BaCa2S3 (Immm)
functional: ML-r2SCAN+rVV10 shifted to the HSE06 gap
predicted E<sub>onset</sub> − E<sub>g</sub>: 0.494 eV

Ba1 Ru1 Si2 Zn4 (P4/mmm)
functional: ML-r²SCAN
solar absorptance of an opaque sample: 45.9 %

P1 Pa1 Se4 (C2/m)
functional: ML-r2SCAN+rVV10
energy separation between the two highest valence bands: 0.316 eV

Ca3 Ge2 Ir2 (Cmcm)
functional: ML-r²SCAN
DOS at E<sub>F</sub>: 0.386 per eV per atom

BaSi/diamond(001)
functional: ML-r2SCAN with HSE06 band edges
remark: this method failed a lab check
p-type Schottky barrier height: 1.27 eV

Al1 H1 Te1 (P3m1)
functional: ML-r2SCAN + SOC
valence-band linear Rashba/Dresselhaus spin-splitting coefficient: 0.1739 eV Å

Mn3 S6 Ti1 (R3)
functional: ML-r²SCAN
vibrational free energy F<sub>vib</sub> at T = 100 K: 34.6 meV atom⁻¹

F3 K1 Sr1 (Pm-3m)
functional: ML-r²SCAN
birefringence Δn: 0.000

Ag5 Au1 O3 (P-1)
functional: ML-r²SCAN
cohesive energy with SOC: 3.14 eV atom⁻¹

La3 Mg1 Rh2 (P4/mmm)
functional: ML-r²SCAN
650 nm reflectance: 51.2 %

Al1 Mn4 O8 (C2/m)
functional: ML-r2SCAN+U
modulus of elasticity in tension: 167 GPa

Br1 I1 S2 Sc2 (Pmm2)
functional: ML-r2SCAN+rVV10 shifted to the HSE06 gap
n(0): 2.32